Estimates, from a fitted model

For each compound: ML-estimated Debye temperature [kelvin]; ML-estimated shear modulus [gigapascals]; ML-estimated thermal conductivity [W m⁻¹ K⁻¹]
ZrZn3 | 350, 54, 39.5
Ba2YNi4O8 | 400, 61, 3.11
C2PtYb | 280, 57, 8.7
La3Si4Pt4 | 260, 43, 7.8
LiSb2 | 220, 17, 6.5
Pd2YGe2 | 290, 39, 23.7
Dy3Cr3Ga2C | 310, 56, 3.06